Predictions of a model fitted to DFT for possibly hypothetical materials.

formula & space group & case & method & remark & result \\
\hline
W$_2$B in contact with InAs(001) & - & - & ML-r2SCAN with HSE06 band edges & this method failed a lab check & electron barrier -0.4 eV \\
GaN & P63mc & Cr on Ga's site & ML-HSE06 & further charges may be stable & transition level above valence band (+1/0) 2.1 eV \\
Sr$_3$SiPt$_2$In$_3$ & P$\bar{6}$2m & - & ML-r²SCAN & - & bulk modulus 62 GPa \\
amorphous Fe60Y40 oxynitride with 33% N & - & - & ML-r2SCAN+rVV10 & a learned potential made the glass & Young's modulus 110 GPa \\
β-(Al$_{0.25}$Ga$_{0.75}$)$_2$O$_3$/β-AlIn$_{0.5}$Ga$_{0.5}$O$_3$ interface, strained to β-Ga$_2$O$_3$ (010) & - & - & an ML model of a dielectric-dependent hybrid+SOC & this method failed a lab check & electron barrier from the first layer into the second -0.4 eV \\
non-crystalline NbAsSbTe (atomic ratio Nb:As:Sb:Te = 14:39:27:20) & - & - & ML-r2SCAN+rVV10 & a learned potential made the glass & Young's modulus 36 GPa \\
Hf2Si on diamond(110) & - & - & ML-r2SCAN with HSE06 band edges & this method failed a lab check & electron barrier 4.3 eV \\
non-crystalline Zn–Sn–In–Ga–O (32.3 at.% Zn, 4.6 at.% Sn, 4.6 at.% In, 4.1 at.% Ga and 54.4 at.% O) & - & - & ML-r2SCAN+rVV10 & a learned potential made the glass & Young's modulus 101 GPa \\
CdSn2I6 & R-3 & (3-2-12) surface & ML-r2SCAN+rVV10 & - & surface energy 0.2 J/m² \\
Bi$_2$CdS$_4$ & Imma & - & ML-r2SCAN, quasi-harmonic to first order & - & mean linear thermal expansion at 300 K by r2SCAN 12 10⁻⁶/K \\
Al$_4$Mg$_2$Si$_5$O$_{18}$ & Cccm & aluminum on the silicon site (Al$_\text{Si}$) & ML-DD-RSH-CAM & further charges may be stable & transition level above valence band (0/-1) 3.6 eV \\
MoAgRbO$_4$ & P6$_3$ & (10$\bar{1}$0) face & ML-r²SCAN & - & ionization energy 5.8 eV \\
SnCuBa$_2$S$_5$ & Cmc2$_1$ & (110) face & ML-r2SCAN+rVV10 & - & work function 4.9 eV \\
Sc3Sn & Pmmn & - & ML-r²SCAN & - & mean linear thermal expansion at 300 K 11 ppm/K \\
MgYAsO & P4/nmm & (101) face, from the bulk band edges & ML-HSE06 & - & ionization energy 3.9 eV \\
FeMnGeF$_6$ & R$\bar{3}$ & - & ML-r2SCAN+U & - & formation energy -2.4 eV per atom \\
R-3m SrSn2As2(0001) on Cmm2 V2MoO8(010) & - & - & ML-r2SCAN+rVV10 with HSE06 band edges & this method failed a lab check & electron barrier -0.1 eV \\
ZrCd$_3$Si$_2$O$_9$ & P$\bar{3}$m1 & - & ML-r²SCAN & - & shear modulus 94 GPa \\
AuHfSn & C2/m & - & ML-r2SCAN+rVV10 & - & formation energy -0.4 eV per atom \\
RhFeIn$_5$Ca & Immm & - & ML-r²SCAN & - & plasma frequency 2.7 eV \\
OsPtCl6 & C2/m & - & ML-HSE06 & - & estimated band gap 1.6 eV \\
PtGe in contact with diamond(001) & - & - & ML-r²SCAN & - & interface energy 4.2 J/m² \\
Sc$_2$Te$_3$ & I4$_1$md & ruthenium-for-scandium substitution (Ru$_\text{Sc}$) & ML-r2SCAN+rVV10 with HSE06 band edges & further charges may be stable & transition level above valence band (0/-1) 0.3 eV \\
Mo$_9$Ba$_3$K$_2$S$_2$ & P4/mmm & - & ML-r2SCAN+rVV10 & - & bulk modulus 40 GPa \\
AlNbBaO$_6$ & C2/m & - & ML-HSE06, on the structure from r2SCAN & - & electronic permittivity 3.3 \\
In$_{0.75}$Ga$_{0.25}$As$_{0.875}$Sb$_{0.125}$/GaAs$_{0.3125}$P$_{0.4375}$Sb$_{0.25}$ interface, strained to Ge (110) & - & - & ML-HSE06+SOC & this method failed a lab check & electron barrier from the first layer into the second 0.7 eV \\
ZnCu$_2$Si & R$\bar{3}$m & - & ML-r²SCAN & - & plasma frequency 7.1 eV \\
Sr2CaTe3 & P-3m1 & interstitial Cu, in the growth that favours it most & ML-r2SCAN+rVV10 with HSE06 band edges & further charges may be stable & formation energy with Fermi level in mid gap 1.3 eV \\
CaSrBN$_2$I & R3m & - & ML-r²SCAN & - & formation energy -1.5 eV per atom \\
Be$_8$SiGe$_7$Os$_8$ & Cm & at 300 kelvin & ML-r²SCAN & - & isotopically pure lattice thermal conductivity 12 W/(m K) \\
NbS$_2$–1L h-BN interface & - & - & ML-r2SCAN+rVV10 with HSE06 band edges & this method failed a lab check & electron barrier 3.9 eV \\
NdBa$_2$SbO$_6$ & Fm$\bar{3}$m & - & ML-r²SCAN & - & electron effective mass 0.4 electron masses \\